# ML estimates for materials that may not exist (not first-principles results)

With ML-r²SCAN, we obtain for a (10-14)-oriented ScSr4HO5 surface (space group P6_3/m, hexagonal) an ionization potential of 3.63 eV. With an ML model of a dielectric-dependent hybrid+SOC, we obtain for β-Al0.25In0.5Ga1.25O3/β-Ga2O3 on β-Al2O3(001) (remark: this method failed a lab check) a ΔE_v (first layer relative to the second layer) of 0.29 eV. With an ML model of a dielectric-dependent hybrid+SOC, we obtain for a lead zirconate/calcium stannate heterostructure, strained to LaScO3 (001) (remark: this method failed a lab check) a ΔE_v (first layer relative to the second layer) of 1.50 eV. With ML-HSE06, we obtain for Sn on In's site in Ag2In2Se3S (space group C2) (remark: further charges may be stable) a charge-state transition level (+/0) referenced to the VBM of 1.15 eV.